Values estimated by a neural network (not simulated directly)

ordered In₀.₂₅Ga₁.₇₅Se₅(001) surface [Cm, no. 8]
functional: ML-r2SCAN+rVV10
surface energy: 0.16 J/m2